Estimated by a model fitted to DFT

- C (Fd-3m), O on C's site next to interstitial Cl: ML-estimated HSE06 binding energy (positive if bound) for Fermi level in the middle of the gap 4.23 eV
- wurtzite GaN (#186), $\mathrm{Sb_{Ga}}$-$\mathrm{B_{Ga}}$ complex: ML-predicted HSE06 binding energy (positive if bound) for neutral defects 0.23 eV
- m-ZrO$_{2}$, $\mathrm{Mn_{i}}$-$\mathrm{P_{Zr}}$ complex: ML-estimated HSE06 binding energy (positive if bound) for neutral defects 1.72 eV
- diamond cubic Si, $\mathrm{Ga_{Si}}$-$\mathrm{F_{Si}}$ complex: ML-estimated HSE06 binding energy (positive if bound) for Fermi level at the valence band maximum 2.1 eV
- sapphire (Al$_{2}$O$_{3}$), $\mathrm{H_{i}}$-$\mathrm{Cu_{i}}$ complex: ML-HSE06 binding energy (positive if bound) for neutral defects 4.07 eV
- B4 ZnO, $\mathrm{O_{i}}$-$\mathrm{N_{O}}$ complex: estimated HSE06 binding energy (positive if bound) for neutral defects 0.58 eV
- rutile GeO$_{2}$, complex formed by an interstitial vanadium atom and an interstitial Cl atom: surrogate HSE06 binding energy (positive if bound) for ($\mathrm{Cl_{i}}$–$\mathrm{vanadium_{i}}$)$^{+3}$ from $\mathrm{Cl_{i}}^{+1}$ + $\mathrm{vanadium_{i}}^{+2}$ -0.05 eV
- BN (#216), $\mathrm{Na_{i}}$-$\mathrm{O_{N}}$ complex: surrogate HSE06 binding energy (positive if bound) for ($\mathrm{O_{N}}$–$\mathrm{Na_{i}}$)$^{+2}$ from $\mathrm{O_{N}}^{+1}$ + $\mathrm{Na_{i}}^{+1}$ -1.13 eV
- monoclinic HfO$_{2}$ (#14), $\mathrm{Nb_{Hf}}$-$\mathrm{Mo_{Hf}}$ complex: ML-estimated HSE06 binding energy (positive if bound) for ($\mathrm{Mo_{Hf}}$–$\mathrm{Nb_{Hf}}$)$^{-1}$ from $\mathrm{Mo_{Hf}}^{0}$ + $\mathrm{Nb_{Hf}}^{-1}$ 0.11 eV
- cubic Sc$_{2}$O$_{3}$, $\mathrm{V_{Sc}}$-$\mathrm{Mo_{Sc}}$ complex: ML-predicted HSE06 binding energy (positive if bound) for ($\mathrm{Mo_{Sc}}$–$\mathrm{V_{Sc}}$)$^{-2}$ from $\mathrm{Mo_{Sc}}^{+1}$ + $\mathrm{V_{Sc}}^{-3}$ 1.03 eV
- HfZrO4 (Pc), Al on Hf's site next to Hf on Zr's site, an ordered alloy: ML-predicted HSE06 binding energy (positive if bound) for ($\mathrm{Al_{Hf}}$–$\mathrm{Hf_{Zr}}$)$^{+1}$ from $\mathrm{Al_{Hf}}^{+1}$ + $\mathrm{Hf_{Zr}}^{0}$ 0.2 eV
- zinc-blende Si$_{0.5}$Ge$_{0.5}$, $\mathrm{Li_{i}}$-$\mathrm{Al_{Ge}}$ complex, ordered alloy structure: surrogate HSE06 binding energy (positive if bound) for neutral defects 1.54 eV